{"compound": "a-Zr-B-O-N (cation ratio Zr:B = 54:46, N/(N+O) = 0.29)", "method": "ML-r2SCAN+rVV10", "remark": "a learned potential made the glass", "E [GPa]": 117}
{"compound": "amorphous Ti69Ta31 oxide", "method": "ML-r2SCAN+rVV10", "remark": "a learned potential made the glass", "E [GPa]": 109}